| formula | symmetry | method | result |
|---|---|---|---|
| (001) FrGa3Ag2S6 surface | P2_1/m, no. 11 | ML-r2SCAN+rVV10 | estimated gap at face 2.0 eV |
| Ba2Y(BO3)2Cl | P2_1/m, no. 11 | ML-r2SCAN shifted to the HSE06 gap | direct absorption at 589 nm 0 per μm |